1. HgZnS2 (space group Cccm), (010) surface: ML-r²SCAN surface energy per unit area 0.21 J m⁻²
2. amorphous Pt0.16Sb0.2Te0.64: an ML model of a learned potential mass density 5.78 g/cm^3